Compound & Symmetry & Method & Static dielectric constant \\
\hline
Sr$_{7}$Hf(BO$_{3}$)$_{6}$ & R-3, rhombohedral & ML-r²SCAN & 10.7 \\
Cs$_{2}$CdGeTe$_{4}$ & I-42m, tetragonal & ML-r²SCAN and r²SCAN+rVV10 & 9.0 \\
Ba$_{8}$GeMo$_{7}$O$_{32}$ & P2, monoclinic & ML-r²SCAN+U and HSE06 & 11.7 \\
Y$_{2}$O$_{2}$(PbO$_{3}$) & P1, triclinic & ML-r²SCAN+rVV10 & 15.0 \\
WGe$_{2}$O$_{6}$ & C2/c, monoclinic & ML-r²SCAN+U and HSE06 & 10.8 \\
Co3(BO3)2 & Pnnm & ML-r²SCAN+U and HSE06 & 8.3 \\
Li$_{2}$Ti$_{3}$Pd$_{2}$AuAl$_{3}$ & I-4m2, tetragonal & ML-HSEsol & 28.6 \\
CaNaSb2O7 & P21/c & ML-r²SCAN and HSE06 & 11.7 \\